# Output of a DFT surrogate for real and hypothetical materials

## glassy Lu0.73Mg0.27
ML-r2SCAN meta-GGA results
remark: a learned potential made the glass
ε_s: 15.2

## Se0.35Te0.27Sb0.25Zr0.13 glass
ML-r2SCAN meta-GGA results
remark: a learned potential made the glass
ε_s: 31.0

## a-As<sub>52</sub>Se<sub>34</sub>S<sub>14</sub>
ML-r2SCAN meta-GGA results
remark: a learned potential made the glass
ε_s: 11.3

## Te0.39Al0.23Sn0.22Ti0.16 glass
ML-r2SCAN meta-GGA results
remark: a learned potential made the glass
ε_s: 20.9

## amorphous Sb64Zn20Ga16 oxide
ML-r2SCAN meta-GGA results
remark: a learned potential made the glass
ε_s: 14.1

## amorphous La41Al32Hf27 oxynitride with 47% N
ML-r2SCAN meta-GGA results
remark: a learned potential made the glass
ε_s: 20.9

## amorphous Zr83Ta17 oxide
ML-r2SCAN meta-GGA results
remark: a learned potential made the glass
ε_s: 23.6

## Se0.74Bi0.21In0.05 glass
ML-r2SCAN meta-GGA results
remark: a learned potential made the glass
ε_s: 20.8

## Sn0.46In0.36Ga0.11Si0.07O1.77 glass
ML-r2SCAN meta-GGA results
remark: a learned potential made the glass
ε_s: 14.2

## Te0.61Si0.2As0.1S0.09 glass
ML-r2SCAN meta-GGA results
remark: a learned potential made the glass
ε_s: 14.9

## Sn0.52Hf0.32In0.1Ga0.06O1.92 glass
ML-r2SCAN meta-GGA results
remark: a learned potential made the glass
ε_s: 15.7

## W0.29As0.28Ge0.26Se0.17 glass
ML-r2SCAN meta-GGA results
remark: a learned potential made the glass
ε_s: 17.7

## amorphous Co45Nb24B18Zr13 oxide
ML-r2SCAN meta-GGA results
remark: a learned potential made the glass
ε_s: 15.4

## Zn0.88Li0.06Sn0.06O1.03 glass
ML-r2SCAN meta-GGA results
remark: a learned potential made the glass
ε_s: 12.4

## amorphous Si52Ti28Hf20 oxide
ML-r2SCAN meta-GGA results
remark: a learned potential made the glass
ε_s: 9.0

## Se0.5Te0.24Ge0.17Sb0.09 glass
ML-r2SCAN meta-GGA results
remark: a learned potential made the glass
ε_s: 15.1